These notes report only estimates from a machine-learned model of what the named methods would give, not calculations or measurements. Some random noise has been added.

Checked the surrogate r2SCAN+rVV10 film-substrate work of separation (including relaxation, with the impurity remaining on the surface where it is more stable) for the W(110)/Si-ended Ti3SiC2(0001) (312 MAX structure) stack with 6.2 atoms/nm² of H between the layers (remark: this method has passed no lab check, and failed one on pairs that react) and got 3.4 J/m².
Here the binding energy (drop in energy from two distant neutral defects to one neutral pair) for an extra B atom on the monolayer next to the Na_W substitutional defect in monolayer WS2 is given by surrogate HSE06 as 3.4 eV.
Surrogate HSE06 pair dissociation energy (energy needed to split the neutral pair into isolated neutral defects) for the nearest-neighbour configuration of an empty Si lattice site and substitutional Fe on the Si site in SiGe, ordered as zinc blende (the real alloy is random): 0.66 eV.
If surrogate HSE06 is used for interstitial vanadium paired with Pd on the Ge sublattice at nearest-neighbour distance in SiGe, ordered as zinc blende (the real alloy is random), the resulting binding energy (neutral pair relative to its separate neutral parts, positive if bound) is about 2.0 eV.
Our surrogate HSE06 estimate of the neutral-pair binding energy (positive when the pair is more stable than its separate neutral parts) for the Li interstitial adjacent to substitutional Au on the Ge site in germanium is 0.6 eV.
The segregation energy (best interface site versus semiconductor bulk, negative values favour pile-up) obtained with surrogate r2SCAN for a substitutional P atom located at the Ge(001)/Ti2N boundary (remark: an idealized interface) is -1.9 eV.
Note that the surrogate HSE06 interstitial trapping energy (energy before capture minus energy after, neutral charge states throughout) for an interstitial S atom trapped by a vacancy whose nearest neighbours include four B in Si (Fd-3m) is 5.4 eV.
For reference, the surrogate HSE06 attachment energy (one extra neutral interstitial joining a neutral cluster, positive if bound) for silicon containing the Sc_i defect attached to the vacancy-centred B4V cluster is 3.8 eV.
The table lists the surrogate r2SCAN+rVV10 work of adhesion (energy per area to part the interface into relaxed surfaces, leaving the impurity where the energy is lower) for Os(0001) on B-ended aluminium diboride-type TiB2(0001) with Si at a coverage of 0.89 ML trapped beneath the film (remark: this method has passed no lab check, and failed one on pairs that react) as 3.3 J/m2.
Surrogate r2SCAN puts the relaxed film-substrate work of separation for Ni(111) on bixbyite-type Y2O3(110) with 0.54 ML of Cl trapped beneath the film (remark: not checked against measurements) at about 0.2 J/m².
The table lists the surrogate HSE06 pair stabilization energy (energy saved by combining two neutral defects into a neutral complex) for a complex of a single vanadium atom replacing Ge and the W interstitial at nearest-neighbour separation in germanium as 1.9 eV.
Within the surrogate HSE06 approximation, the neutral complex binding energy for the first-neighbour pair formed by substitutional Al on the Sr site and Mg occupying one Ti site in SrTiO3 (I4/mcm) takes the value 3.56 eV.
Property: minimum segregation energy (interface minus semiconductor interior, at the most favourable site); system: an extra Al atom between lattice sites sitting between the W5Si3 film and the Si(111) surface (remark: an idealized interface); surrogate r2SCAN value: -2.4 eV.
For the interfacial work of separation (both surfaces relaxed, impurity retained by the one that binds it more strongly) of Rh(111) bonded to delafossite-type PtCoO2(01-12) with F at 2.9 atoms per nm² in between (remark: this method has passed no lab check, and failed one on pairs that react), surrogate r2SCAN+rVV10 yields 2.47 J/m².
The surrogate r2SCAN+rVV10 number for the relaxed work of adhesion of Ni(001) bonded to PtCoO2(01-12) (delafossite structure) with 6.5e14 H atoms per square centimetre in between (remark: this method has passed no lab check, and failed one on pairs that react) is 2.7 J/m2.
